ML-DD-r2SCANH with spin-orbit coupling predicts that rhombohedral MgInAsSe (R3m, no. 160) has an estimated band gap of 1.5 eV.
ML-DD-r2SCANH with spin-orbit coupling predicts that rhombohedral SnCdS2 (R-3m, no. 166) has an estimated band gap of 0.7 eV.
ML-DD-RSH-CAM with spin-orbit coupling predicts that orthorhombic Ra5Fe6O14 (Cmc2_1, no. 36) has an estimated band gap of 5.1 eV.
ML-HSE06 gives triclinic C20H16ClNO (P-1, no. 2) an estimated band gap of 3.4 eV.
ML-HSE06 gives orthorhombic CeGd2Zr3Co2O14 (Fdd2, no. 43) an estimated band gap of 3.0 eV.
ML-HSE06 predicts that triclinic C10H5ClO3 (P-1, no. 2) has an estimated band gap of 3.1 eV.
ML-HSE06 gives rhombohedral GdSbI6 (R3, no. 146) an estimated band gap of 3.0 eV.
ML-HSE06 gives triclinic RbCo(SO4)2 (P1, no. 1) an estimated band gap of 2.3 eV.
ML-HSE06 predicts that rhombohedral Cs2Cu3O4 (R-3m, no. 166) has an estimated band gap of 2.6 eV.
ML-G0W0 with spin-orbit coupling predicts that rhombohedral KGdPo2 (R-3m, no. 166) has an estimated band gap of 1.8 eV.
ML-HSE06 gives trigonal MnInMoF6 (P-31c, no. 163) an estimated band gap of 3.8 eV.
ML-HSE06 gives triclinic Mg8Hg3PdS12 (P1, no. 1) an estimated band gap of 1.6 eV.